compound; space group; method; result
cubic Ag₂MoO₄(111)/polar orthorhombic ZrO₂(110) junction, coincidence cell 2; -; ML-r²SCAN+rVV10 with HSE06 band edges; valence-band edge of Ag₂MoO₄ above that of ZrO₂ 0.78 eV
OsSc₂H₃; Pna2₁, orthorhombic; ML-DFT-r2SCAN; estimated Eg 0.00 eV
Pt3Sn(111) on CaWO4(112) (scheelite structure); -; ML-r²SCAN+rVV10 with HSE06 band edges; Schottky barrier to the conduction band 1.87 eV
SnSc₂CaO₆; R3, rhombohedral; ML-DFT-r2SCAN; static dielectric constant 14.1